ML estimates for known or invented materials (not calculations):

ML-r2SCAN+rVV10 predicts that WS2 monolayer/TiN(110) has a rigid work of separation of 1.1 J/m².